Estimated by a model fitted to DFT

## tetragonal InBi(001)/hexagonal Co(10-11)
ML-estimated r²SCAN+rVV10 results
work of separation: 1.67 J/m²